Machine-learning estimates for known or invented materials (not first-principles results):

When cubic Ca3SbN(210) in No. 221 (from the bulk band edges) is calculated with ML-DFT-HSE06, the ionization energy is 3.10 eV.